Output of a DFT surrogate for real and hypothetical materials

[ML-r2SCAN] monoclinic Sc₃TiTa₄C₈ (space group C2/m, #12): plasma energy = 4.45 eV
[ML-r2SCAN] PdCu6Ge (space group P-6m2): G = 45.9 GPa
[an ML model of a dielectric-dependent hybrid + spin-orbit coupling] interface of Pb₀.₅Sr₀.₅TiO₃ with BaTiO₃, strained to NaNbO₃ (001) (remark: this method failed a lab check): conduction band offset of BaTiO₃ with respect to Sr₀.₅Pb₀.₅TiO₃ = -0.17 eV
[ML-r²SCAN+rVV10 with HSE06 band edges] film of ScSb(100) [Fm-3m] on RbSmO₂(10-14) [R-3m], fit 3 (remark: this method failed a lab check; 4f levels left out): n-SBH = 1.62 eV
[ML-r²SCAN+rVV10] amorphous 93HfO₂·7Na₂O (remark: a learned potential made the glass): energy of formation ΔE_f = -3.64 eV/atom
[ML-r²SCAN+rVV10] SiSe (space group Pnma) (remark: without LO-TO splitting): ω_max(Γ) = 412 cm-1
[ML-r2SCAN] (001)-oriented tetragonal Mg₃CdGa₈Sn₄N₁₆ surface (space group I-4m2, #119): E_surf = 2.13 J/m2
[ML-r²SCAN+rVV10] amorphous Hf₆₃As₁₁Te₁₅Se₁₁ (remark: a learned potential made the glass): modulus of elasticity = 90 GPa